Crystal  Method  Remark  Result
Li3Sb(111) [Fm-3m] with a RuO2(101) [P4_2/mnm] overlayer  ML-r²SCAN+rVV10 with HSE06 band edges  this method failed a lab check  electron barrier 1.18 eV
PtTa on an amorphous HfO2 substrate, with 4.5 interfacial O atoms per nm²  ML-r2SCAN  a learned potential made the glass; this method failed a lab check  effective work function 4.48 eV
film of CsCuO(100) [Cmcm] on BaSnO3(100) [Pm-3m]  ML-r²SCAN+rVV10 with HSE06 band edges  -  valence offset (film less substrate) 2.10 eV
SiO2/HfO2 (amorphous, oxide dipole layer with Mg/W = 50/50)  ML-r2SCAN  a learned potential made the glass; this method failed a lab check; the HfO2 is largely crystalline  threshold shift -0.200 V
AlAs0.125Sb0.875/GaAs on GaSb(001)  ML-HSE06 + SOC  this method failed a lab check  hole barrier from the first layer into the second -0.24 eV
AlAs1−xPx (x = 0.75)/AlAs interface on a (001) AlAs substrate  ML-HSE06 + SOC  this method failed a lab check  hole barrier from the first layer into the second -0.22 eV
amorphous Zn63Sn34Ge3 oxide  ML-r²SCAN+rVV10  a learned potential made the glass  density 6.05 g/cm³
La0.72Si0.18Al0.08Sc0.02O1.59 glass  ML-r2SCAN  a learned potential made the glass  estimated gap with tail states 4.13 eV